Estimated by a model fitted to DFT

P4/nmm Ta2Se(001)/R-3 zinc hexafluorostannate (11-20) interface by ML-predicted r2SCAN+rVV10 (remark: this method failed a lab check: work of separation) => separation work 0.47 J m-2